formula  symmetry  method  result
Pd$_5$Ta  Cmmm, no. 65  ML-r2SCAN  phonon cutoff frequency 222 1/cm
Na$_3$PO$_3$S  R3c, no. 161  ML-r2SCAN  m* of holes parallel to the (001) plane 17.0 m_0
MgCa$_4$Si$_3$O$_{12}$  Im$\bar{3}$m, no. 229  ML-r2SCAN  mean sound velocity v$_m$ 5.46 km/s
AlP/MgS$_{0.3125}$Te$_{0.6875}$ heterojunction on a (001) InAs substrate  -  ML-HSE06 with spin–orbit coupling  predicted energy gap of the first layer 0.93 eV
Pt$_2$CoNi  R3m, no. 160  ML-r2SCAN  degree of spin polarization of the current 24 %
tetragonal HfO$_2$(001) grown on LiBr(100)  -  ML-r2SCAN+rVV10  smallest cross-interface atomic separation 1.90 angstrom
RhV$_3$Sc$_2$  R$\bar{3}$m, no. 166  ML-r2SCAN  second-order elastic constant C$_{12}$ 103 GPa
film of LaOBr(001) on monoclinic HfO$_2$(111)  -  ML-r2SCAN+rVV10 with HSE06 band edges  conduction band step from the substrate to the film -0.57 eV
Ag$_2$Gd$_3$  C2/m, no. 12  ML-r2SCAN  reflectance (λ = 650 nm) 55.6 %
C$_{10}$H$_8$N$_{12}$O$_2$Zn$_2$  P2$_1$2$_1$2, no. 18  ML-r2SCAN+rVV10  crystal binding energy relative to isolated atoms 4.91 eV/atom
InHo$_2$S  P6$_3$/mmc, no. 194  ML-r2SCAN  ν 0.250
Ir$_3$ScBa$_4$O$_{12}$  Fm$\bar{3}$m, no. 225  ML-r2SCAN  absorption cross section per particle volume (C$_{abs}$/V) for a small sphere immersed in water, 700 to 1350 nm 10.8 μm²/μm³
LiSAF (LiSAF)  -  ML-r2SCAN with spin–orbit coupling  valence-band spin-splitting constant 0.0000 eV Å
CrCuLiH$_6$  P2$_1$/c, no. 14  ML-r2SCAN+U  hydrostatic bulk modulus 42 GPa
InSiGe2Ir28  Amm2  ML-r2SCAN  electrical resistivity times electron MFP 11.1 ×10⁻¹⁶ Ω m²
SrPt2InSb  P21/m  ML-r2SCAN  ε$_1$ at 633 nm -6.6